# ML estimates for known or invented materials (not first-principles results)

crystal	symmetry	theory	result
C2H6O6S2Zn	P312, no. 149	ML-r2SCAN+rVV10 shifted to the HSE06 gap	α_dir(589 nm) 0.0 per μm
Ir2Pt3Mg	P4/mmm, no. 123	ML-r2SCAN	spin polarisation of the current 7 %
Hf5PdIn2	Cm, no. 8	ML-r2SCAN+rVV10	electronic DOS g(EF) 0.72 per eV per atom
Sc2FeAgN	P4/mmm	ML-r2SCAN	Im ε_inter at ħω = 0.5 eV 40.0